Neural-network predictions for possibly hypothetical materials (not calculations)

The (112̄0) facet of K₂Na₆Cu₉SnGe₃Au₃ (space group R3m, #160) was studied in an ML model of the study of adsorption in HSE06 (starting from r2SCAN+rVV10's structures), where its E_ads(S) from HSE06 equals -1.65 eV. Within ML-RPBE, the (311̄) facet of YScTa₁₀C₈ (space group C2/m, #12) is found to have a DFT-RPBE OH adsorption energy of -1.71 eV. The (210) surface of ZrSn (space group Fm-3m) was studied in ML-RPBE, where its DFT-RPBE adsorption energy E_ads of H equals 0.04 eV. Within ML-RPBE, the (110) surface of Ni7PtAs2 (space group I4/mmm) is found to have a DFT-RPBE OH adsorption energy of 0.05 eV. Within ML-RPBE, the (110) surface of VIr3Al2 (space group I4/mmm) is found to have a DFT-RPBE adsorption energy E_ads of Cl of -1.28 eV. The (112̄) facet of Sm₄Fe₃B₆ (space group C2/m, #12) was studied in ML-RPBE, where its DFT-RPBE adsorption energy E_ads of N equals -1.65 eV. Within ML-RPBE, the (201) facet of BePd₆Sb (space group P4/mmm, #123) is found to have a DFT-RPBE adsorption energy E_ads of O of 0.49 eV. Within ML-r2SCAN meta-GGA, the (0001) surface of CdTaSe2 (space group P-6m2) is found to have an adsorption energy E_ads of O at the r2SCAN level of 0.44 eV. The (201̄) facet of Pd₅Bi₂Se₂ (space group C2/m, #12) was studied in an ML model of the study of adsorption in HSE06 (starting from r2SCAN+rVV10's structures), where its E_ads(O) from HSE06 equals 1.94 eV. The (121) facet of CaAsS (space group Pnma, #62) was studied in ML-RPBE, where its DFT-RPBE adsorption energy E_ads of H equals 0.16 eV. Within ML-RPBE, the (100) facet of Sc₂In₃ (space group C2/m, #12) is found to have a DFT-RPBE adsorption energy E_ads of H of -0.12 eV. The (131) facet of FePd₅ (space group Cmmm, #65) was studied in an ML model of the study of adsorption in HSE06+D4 (starting from r2SCAN's structures), where its E_ads of CO (HSE06+D4) equals -1.87 eV. The (010) facet of ZrNbB₃ (space group Cmcm, #63) was studied in ML-RPBE, where its DFT-RPBE adsorption energy E_ads of O equals -2.32 eV. Within an ML model of the study of adsorption in HSE06 (starting from r2SCAN's structures), the (112̄0) facet of As₂PoSe₂ (space group R3̄m, #166) is found to have an E_ads(O) from HSE06 of 1.43 eV. The (112̄3) facet of ZrV₉B₃Mo₇ (space group R3̄m, #166) was studied in an ML model of the study of adsorption in HSE06 (starting from r2SCAN+rVV10's structures), where its E_ads(H) from HSE06 equals -1.22 eV. Within an ML model of the study of adsorption in HSE06+D4 (starting from r2SCAN's structures), the (10-17) surface of SiGe7N6 (space group R-3m) is found to have an energy change on hydrogen adsorption using the HSE06 hybrid functional with Grimme's D4 dispersion of -0.94 eV. The (001) facet of PtAl₄Ge₅ (space group C2/m, #12) was studied in ML-RPBE, where its DFT-RPBE OH adsorption energy equals -0.69 eV. Within an ML model of the study of adsorption in HSE06 (starting from r2SCAN's structures), the (110) facet of Pd₂CuAl (space group Fm3̄m, #225) is found to have an E_ads(H) from HSE06 of -0.45 eV. The (010) facet of Sr₂Rh₅B₄ (space group Fmmm, #69) was studied in an ML model of the study of adsorption in HSE06 (starting from r2SCAN's structures), where its E_ads(H) from HSE06 equals -0.93 eV. The (010) facet of SiGeOs (space group Pmmm, #47) was studied in ML-RPBE, where its DFT-RPBE CO adsorption energy equals -1.00 eV. The (111) surface of Ir (space group Fm-3m) was studied in ML-r2SCAN meta-GGA, where its DFT-r2SCAN H₂O adsorption energy equals -0.60 eV. The (10-14) surface of AuHgIn (space group R-3m) was studied in ML-RPBE, where its DFT-RPBE adsorption energy E_ads of O equals 1.34 eV. Within ML-r2SCAN meta-GGA, the (011) facet of SrMg₂Sc₆Bi₃O₂₁ (space group Amm2, #38) is found to have an adsorption energy E_ads of H at the r2SCAN level of -2.97 eV. The (100) facet of Mn₂FeSnC (space group P4/mmm, #123) was studied in an ML model of the study of adsorption in HSE06+D4 (starting from r2SCAN's structures), where its energy change on hydrogen adsorption using the HSE06 hybrid functional with Grimme's D4 dispersion equals -0.43 eV. The (112) facet of CaZnSr₃ (space group I4mm, #107) was studied in an ML model of the study of adsorption in HSE06 (starting from r2SCAN's structures), where its HSE06 adsorption energy of H₂O equals -0.82 eV. Within ML-r2SCAN meta-GGA, the (001) facet of MnSi (space group Cmcm, #63) is found to have an adsorption energy E_ads of H at the r2SCAN level of -0.33 eV. Within an ML model of the study of adsorption in HSE06+D4 (starting from r2SCAN+rVV10's structures), the (001) facet of K₂AgNbTe₄ (space group Fddd, #70) is found to have an E_ads of CO (HSE06+D4) of -0.30 eV. The (100) facet of rock-salt DySb was studied in ML-RPBE, where its DFT-RPBE adsorption energy E_ads of N equals 0.81 eV. The (0001) facet of Ga₂Ge₃Se₆ (space group R3̄m, #166) was studied in an ML model of the study of adsorption in HSE06 (starting from r2SCAN's structures), where its E_ads(S) from HSE06 equals 1.43 eV. Within ML-RPBE, the (103) facet of ScTcGe₂ (space group Immm, #71) is found to have a DFT-RPBE OH adsorption energy of -1.28 eV. The (001) facet of Cu₄Ge₃S₂ (space group C222, #21) was studied in an ML model of the study of adsorption in HSE06+D4 (starting from r2SCAN+rVV10's structures), where its energy change on sulfur adsorption using the HSE06 hybrid functional with Grimme's D4 dispersion equals -0.08 eV. Within an ML model of the study of adsorption in HSE06+D4 (starting from r2SCAN's structures), the (100) facet of LaScGa₄Fe₂ (space group Pmma, #51) is found to have an E_ads of OH (HSE06+D4) of -1.89 eV.